Estimates, from a fitted model

For each compound: ML-estimated polycrystalline shear modulus [GPa]; ML-estimated Debye θ [K]; ML-estimated atomic volume [Å³]; ML-estimated linear thermal expansion coefficient [10⁻⁶/K]; ML-estimated thermal conductivity [W/(m K)]
Na<sub>6</sub>GdCo<sub>3</sub>O<sub>9</sub> is 44, 433, 11.8, 16.1, 2.8
Fe<sub>1.13</sub>Bi<sub>0.87</sub>O<sub>3</sub> is 42, 336, 13.5, 8.6, 3.4
SrFe2 (Fd-3m) is 27, 251, 19.5, 14.8, 10
LaInB<sub>14</sub> is 170, 855, 9.1, 5.4, 52
SmLu6B2C11 is 73, 380, 12.8, 8.9, 14
Ti<sub>2</sub>IrS is 79, 340, 15.2, 9.2, 8
Al2Fe3Ge3O12 is 80, 606, 10.0, 5.5, 4.1
Fe<sub>2</sub>AlC is 100, 553, 10.5, 10.9, 18
Eu<sub>2</sub>ZnGe<sub>2</sub> is 33, 239, 25, 16.3, 3.0
Ti<sub>3</sub>GeC is 100, 523, 13.9, 8.9, 17
SrMg(SiO<sub>3</sub>)<sub>2</sub> is 67, 592, 11.6, 9.8, 4.2
SrZn2Si2O7 is 37, 430, 13.2, 7.6, 2.4
Be2SnO4 is 100, 670, 9.4, 6.2, 14
Pm<sub>4</sub>Ba<sub>3</sub>H<sub>12</sub>S<sub>3</sub>O<sub>24</sub> is 25, 333, 11.6, 17.8, 1.1
Mg0.08Mn0.126Al2Fe0.054Cu0.74O4 is 90, 700, 9.5, 6.4, 7.1
inverse perovskite Ti<sub>3</sub>AlN is 79, 509, 13.9, 9.2, 14
B<sub>2</sub>GeIr<sub>5</sub> is 90, 285, 12.3, 8.2, 10
MnSr<sub>2</sub>Pb<sub>2</sub>O<sub>8</sub> (P2<sub>1</sub>/m, no. 11) is 48, 327, 13.9, 10.3, 1.4
BeFe2O4 is 80, 658, 9.6, 8.3, 10
Hf<sub>3</sub>AlC is 100, 355, 17.3, 7.2, 20
Ni<sub>4</sub>Sb<sub>10.05</sub>Ge<sub>1.95</sub> is 42, 248, 22, 13.2, 18
B<sub>5</sub>As<sub>4</sub>Te is 110, 571, 14.5, 4.7, 200
Al<sub>2</sub>(CoSi)<sub>3</sub> is 90, 585, 12.8, 10.2, 48
CeNMn<sub>4</sub> (P6/mmm, no. 191) is 69, 372, 14.1, 13.8, 5.3
Eu<sub>3</sub>Ge<sub>2</sub> is 24, 199, 29, 18.2, 1.3
Ca<sub>0.01</sub>Y<sub>0.99</sub>CrO<sub>3</sub> is 110, 600, 10.9, 9.0, 4.5
TiPt<sub>3</sub>O<sub>8</sub> is 90, 447, 10.8, 4.7, 22
Y<sub>0.04</sub>Gd<sub>0.96</sub> is 22, 179, 33, 11.7, 6.8
BaZnC<sub>2</sub>O<sub>6</sub> (R-3, no. 148) is 31, 371, 12.2, 16.1, 2.0
SrMoF<sub>6</sub> is 16, 259, 16.4, 16.6, 1.9
Ca<sub>3</sub>IrAu<sub>6</sub> is 27, 179, 21, 15.6, 26
CaLiF<sub>3</sub> is 44, 548, 11.1, 25.4, 3.8